Estimates for ideal, clean interfaces

At the ML-r2SCAN+rVV10 level, the Cu2CdGeTe4 (001)/Cu2CdSiTe4 (001) interface shows a work of separation of 0.57 J/m².
According to ML-r2SCAN+rVV10, P4/mmm PdHg(110) on F-43m AlP(110) (remark: this method failed a lab check: work of separation) has a work of separation of 1.28 J/m².